In0.125Ga0.875As/In0.4375Al0.5625As0.9375P0.0625 on AlAs(001) | ML-HSE06 + spin-orbit coupling (remark: this method failed a lab check) | band offset CBM(In0.4375Al0.5625As0.9375P0.0625) − CBM(In0.125Ga0.875As) 0.37 eV
junction between In0.4375Al0.5625As0.5Sb0.5 and AlSb, strained to In0.8125Al0.1875As (001) | ML-HSE06 + spin-orbit coupling (remark: this method failed a lab check) | band offset CBM(AlSb) − CBM(In0.4375Al0.5625As0.5Sb0.5) 0.25 eV
GaAs/In0.625Ga0.375As on GaAs(001) | ML-HSE06 + spin-orbit coupling (remark: this method failed a lab check) | band offset CBM(In0.625Ga0.375As) − CBM(GaAs) -0.47 eV
junction between Ga0.1875Al0.8125P and Ga0.5Al0.5As, strained to In0.0625Ga0.9375P (001) | ML-HSE06 + spin-orbit coupling (remark: this method failed a lab check) | band offset CBM(Al0.5Ga0.5As) − CBM(Al0.8125Ga0.1875P) 0.29 eV
ZnS0.25Te0.75/ZnS0.375Te0.625 on InP(001) | ML-HSE06 + spin-orbit coupling (remark: this method failed a lab check) | band offset CBM(ZnS0.375Te0.625) − CBM(ZnS0.25Te0.75) -0.08 eV
junction between GaAs and GaP0.1875As0.8125, strained to InP (001) | ML-HSE06 + spin-orbit coupling (remark: this method failed a lab check) | band offset CBM(GaAs0.8125P0.1875) − CBM(GaAs) 0.10 eV
junction between Ga0.4375Al0.5625As and Hg0.25Cd0.75S0.4375Se0.5625, strained to InP (001) | ML-HSE06 + spin-orbit coupling (remark: this method failed a lab check) | band offset CBM(Hg0.25Cd0.75S0.4375Se0.5625) − CBM(Al0.5625Ga0.4375As) -1.10 eV
junction between Hg0.125Mg0.875S0.9375Te0.0625 and GaSb0.375As0.625, strained to InP (001) | ML-HSE06 + spin-orbit coupling (remark: this method failed a lab check) | band offset CBM(GaAs0.625Sb0.375) − CBM(Hg0.125Mg0.875S0.9375Te0.0625) -0.23 eV